cubic LiNb2 (space group Fm-3m) by ML-DFT (PBEsol) -> phonon-limited resistivity at 300 K 28.6 μΩ cm